Surrogate-model predictions

At the estimated HSE06 level, Li on Mo's site next to interstitial F in molybdenite (MoS2) in P63/mmc (remark: shallow levels aren't counted) shows a transition level below conduction band (-2/-3) of 0.13 eV.
At the ML-estimated HSE06 level, S migration by the interstitial mechanism in SiC in F-43m (3C, charge +1) shows an activation energy for migration of 1.9 eV.
According to ML-predicted HSE06, the 1NN complex of substitutional B on the Al site with Fe occupying one Al site in wurtzite AlN in P63mc has a binding energy of the pair in charge state 0 of 0.15 eV.
At the estimated HSE06 level, S on the O sublattice directly beside K on the Mg sublattice in rock-salt MgO shows a binding energy (positive if they attract) (K_Mg(0) + S_O(+1) → K_Mg–S_O(+1)) of 1.67 eV.
According to ML-estimated HSE06, Al on the Zr site next to Mn replacing a Zr atom in monoclinic ZrO2 in P21/c has a fixed-charge binding energy (q = -3) of -0.2 eV.
At the surrogate HSE06 level, substitutional Si on the N site adjacent to S on the N sublattice in wurtzite GaN in P63mc (remark: shallow levels aren't counted) shows a ε(+1/0) referenced to the valence band edge of 1.19 eV.
According to surrogate HSE06, an extra, interstitial Cu atom paired with an extra, interstitial Na atom in Si-I (remark: shallow levels aren't counted) has a ε(+2/+1) measured down from the conduction band edge of 0.51 eV.
At the ML-predicted HSE06 level, the Cu_i-Cu_i complex in monoclinic HfO2 in P21/c shows a binding energy for E_F pinned at the conduction band's bottom of 0.46 eV.